Calculated results with some random noise added

approximate HSE06 run on fluorite CaF2, nearest-neighbor pair of a missing fluorine atom and yttrium in place of one calcium atom finished: thermodynamic +2/+1 level above the valence band = 7.54 eV
approximate HSE06 run on wurtzite GaN, As on N's site next to As on N's site finished: E(+1/0) − E_VBM = 1.19 eV
approximate HSE06 run on MgO (Fm-3m), Na atom occupying a Mg site beside Na in place of one Mg atom finished: location of ε(0/-1) above the valence band edge = 0.58 eV
approximate HSE06 run on beta-Ga2O3 (C2/m), nearest-neighbor pair of sulfur replacing an oxygen atom and hafnium substituting for gallium finished: +3/+1 level, VBM-referenced = 1.44 eV
approximate HSE06 run on C (Fd-3m), complex of a B_C substitution and Mg at a C site finished: transition level above valence band (+1/0) = 1.56 eV
approximate HSE06 run on silicon, gallium in place of one silicon atom beside a B_Si substitution finished: transition level above valence band (-1/-2) = 0.45 eV
approximate HSE06 run on SiGe, ordered as zinc blende (the real alloy is random), Ge vacancy (remark: v_Ge(+1) can rearrange into a lower defect; v_Ge(0) can rearrange into a lower defect; at or just beyond a band edge in HSE06) finished: (+1/0) level measured from the valence band maximum = -0.42 eV
approximate HSE06 run on α-quartz SiO2, As on Si's site next to a vacancy of Si (remark: As_Si–v_Si(-1) has rearranged away from the named sites; the host may rearrange around As_Si–v_Si(-1)) finished: energy of the 0/-1 transition above the valence band top = 3.64 eV
approximate HSE06 run on HfZrO4 (Pc), Ta_Hf-H_i pair, an ordered alloy finished: location of ε(0/-1) above the valence band edge = 4.42 eV
approximate HSE06 run on zinc-blende GaAs, first-neighbour pair formed by the Be-on-Ga substitution and the Ga_As substitutional defect finished: transition level above valence band (-1/-2) = 1.45 eV
approximate HSE06 run on sapphire (Al2O3), Zn on the Al sublattice next to C at a site normally held by Al finished: ε(0/-1) referenced to the valence band edge = 5.1 eV
approximate HSE06 run on monoclinic HfO2 (P21/c), one N atom in an interstitial position in the first coordination shell of the Nb-on-Hf substitution (remark: Nb_Hf–N_i(-3) can rearrange into a lower defect; Nb_Hf–N_i can rearrange into a lower defect) finished: position of the -3/-4 level above the VBM = 4.8 eV